ML-r²SCAN predicts that a neutral C monovacancy in potassium thiobenzoate (C2/c, No. 15) (C-rich) has a ΔEf without atomic relaxation of 4.91 eV.

ML-r²SCAN gives a neutral Sr monovacancy in SrCu2O3 (Pmmn, No. 59) (Sr-rich) a ΔEf without atomic relaxation of 8.6 eV.

ML-r²SCAN predicts that a neutral Ti monovacancy in titanium disulfide (Pnma, No. 62) (Ti-rich) has a ΔEf without atomic relaxation of 7.7 eV.

ML-r²SCAN gives a neutral Zr vacancy in Zr3Sc7 (Im-3m) (Zr-rich) a ΔEf without atomic relaxation of 2.13 eV.

ML-r²SCAN predicts that a neutral O vacancy in Gd2Ge2O7 (Fd-3m) (O-rich) has a ΔEf without atomic relaxation of 5.8 eV.

ML-r²SCAN predicts that a neutral Mn monovacancy in La2MnBaAs2Te2 (P-4m2, No. 115) (Mn-rich) has a ΔEf without atomic relaxation of 2.17 eV.

ML-r²SCAN gives a neutral Y monovacancy in Y2CoN (R-3m, No. 166) (Y-rich) a ΔEf without atomic relaxation of 4.72 eV.

ML-r²SCAN gives a neutral Al monovacancy in Al8Si (I4/mmm, No. 139) (Al-rich) a ΔEf without atomic relaxation of 0.70 eV.

ML-r²SCAN gives a neutral Ti vacancy in TiIrO4 (Cmmm) (Ti-rich) a ΔEf without atomic relaxation of 13.1 eV.

ML-r²SCAN gives a neutral Cu monovacancy in ordered CuSn0.75Si0.25 (P21/m, No. 11) (Cu-rich) a ΔEf without atomic relaxation of 0.56 eV.

ML-r2SCAN+rVV10 predicts that a neutral Pd monovacancy in PdTi3Se6 (R-3, No. 148) (Pd-rich) has a ΔEf without atomic relaxation of 0.59 eV.

ML-r²SCAN gives a neutral Ca monovacancy in Ca3YRhO6 (R-3c, No. 167) (Ca-rich) a ΔEf without atomic relaxation of 8.1 eV.